hexagonal Hf2InP (P6_3/mmc, no. 194) was studied in ML-r2SCAN+rVV10, where its absorptive part of the interband relative permittivity at 3 eV equals 15.0. Within ML-r2SCAN meta-GGA, tetragonal Ba2Ir4CoGe3 (P-4m2, no. 115) is found to have an absorptive part of the interband relative permittivity at 3 eV of 12.6. trigonal Cu2MgBiS4 (P3m1, no. 156) was studied in ML-r2SCAN meta-GGA, where its absorptive part of the interband relative permittivity at 3 eV equals 6.50. orthorhombic Ba2Ir3As4 (Fmmm, no. 69) was studied in ML-r2SCAN meta-GGA, where its absorptive part of the interband relative permittivity at 3 eV equals 14.1. RhRuPd (Pmmn) was studied in ML-r2SCAN meta-GGA, where its absorptive part of the interband relative permittivity at 3 eV equals 16.2. orthorhombic Y2PdZn5 (Cmcm, no. 63) was studied in ML-r2SCAN meta-GGA, where its absorptive part of the interband relative permittivity at 3 eV equals 7.8. monoclinic Ca2NiZn2 (C2/m, no. 12) was studied in ML-r2SCAN meta-GGA, where its absorptive part of the interband relative permittivity at 3 eV equals 6.35. Within ML-r2SCAN meta-GGA, Ca3Pt8Ge (R3m) is found to have an absorptive part of the interband relative permittivity at 3 eV of 13.5.